These calculated values have been blurred a little, so none is exact.

If you need the n-type Schottky barrier for a Re(10-11)/AgAuF4(101) stack (remark: this method failed a lab check: a barrier's change between two metals on one substrate), approximate r2SCAN+rVV10 with HSE06 band edges gives about 0.94 eV.
For reference, the approximate r2SCAN migration barrier in the (0 0 1) plane for Co hopping between interstitial positions in wurtzite BeO (P63mc, No. 186, neutral charge state, unpaired electrons: 1) is about 0.93 eV.
For the electron injection barrier shift for the In_Si defect coordinated to 1 Ti and 4 Si at site 4 in plane 2 of Si/a-Ti0.50Si0.50 junction sample 19, the approximate r2SCAN (VASP, relaxed, spin orbit: False) value is 0.5 eV.
Note that the approximate HSE06 (4+/2+) transition level below the conduction band for the S-S pair (S_O–S_O) in beta-Ga2O3 (C2/m, No. 12) (remark: S_O–S_O(+4) may not be converged; the host may rearrange around S_O–S_O(+4)) is about 3.8 eV.
At the approximate r2SCAN+rVV10 level, the ideal work of separation (unrelaxed) for the Pt3Sn(111)–1L-α-In2Se3 (tetrahedral In down) interface is about 1.20 J m-2.
Here the upper-bound estimate of the three-dimensional migration energy barrier for Co hopping between interstitial positions in wurtzite AlN (P63mc, No. 186, neutral charge state, unpaired electrons: 1) (remark: The lowest form's or the saddle's largest moves, in the smaller cell and then in HSE06, add up to over 0.8 Å, so HSE06's value is less sure) is given by approximate r2SCAN as about 2.05 eV.
Going by approximate HSE06, the band offset shift (Ge − Si0.25Ge0.75) for Pb in place of Ge or Si at the interface of Ge on Si0.25Ge0.75(001) (1.59×10¹⁴ per cm²) (remark: the alloy is an ordered stand-in) should be 0.00 eV.
With the approximate r2SCAN functional, the peak energy of the highest guest-atom jump for Ta migration by the vacancy mechanism in TiN (Fm-3m, rock-salt, on Ti's site, paired with a vacancy of Ti) works out to 5.12 eV.
Within the approximate r2SCAN with HSE06 band edges approximation, the p-type Schottky barrier for Mo3Nb on amorphous Al2O3 (remark: a learned potential made the glass; doubtful) takes the value about 4.27 eV.
Approximate HSE06 | V_Ti-mediated Zr_Ti diffusion in anatase TiO2 (I41/amd, No. 141, 4- charge state) (remark: The r2SCAN search in 96 sites also met a path whose top is at only about 2.0 eV) | peak energy of the highest guest-atom jump | 2.73 eV
The segregation energy per defect that approximate r2SCAN (Ansatz, on a learned potential's structure, mesh ang: 32) assigns to Mo Σ3(111) with O_i at GB site 1 is -3.0 eV.
Using approximate r2SCAN+rVV10 with HSE06 band edges, we find that the valence band offset ΔEv (positive if lower in the top layer) for GaSe/GaTe bilayer (remark: this method failed a lab check: barrier for holes) is about 0.5 eV.
